Learned estimates of DFT results for real and hypothetical materials.

Calculations on the (21-1) Rb14Ca7Pb9O6 surface (Pm) with ML-DFT (r2SCAN) yield a vacuum work function of 2.2 eV.
Calculations on a neutral Pd vacancy in CaPdSeO6 (P312) (Pd-rich limit) with ML-DFT (r2SCAN) yield a defect formation enthalpy ΔHf of 7.0 eV.
Calculations on SrSnO2 (P21212) with ML-DFT (r2SCAN) yield an electron band mass of 0.7 m_0.
With ML-r²SCAN+rVV10, we obtain for Si0.47Zr0.46Ge0.07O2 glass (remark: a learned potential made the glass) a dens. of 3.7 g/cm^3.